Learned estimates of DFT results

| formula | symmetry | theory | remark | result |
|---|---|---|---|---|
| Zr5Te4 (110) (I4/m)/LiF (100) (Fm-3m) | - | ML-r2SCAN+rVV10 with HSE06 band edges | this method failed a lab check | electron barrier 4.68 eV |
| ScCl3 | R-3 | ML-DFT-HSE06 | - | electronic permittivity 3.14 |
| C15H17N3OS | P-1 | ML-r2SCAN+rVV10 | - | mean electron mass 6.0 m_e |
| Mo3H2O8 | Amm2 | ML-DFT-r2SCAN | - | energy of formation -1.85 eV/atom |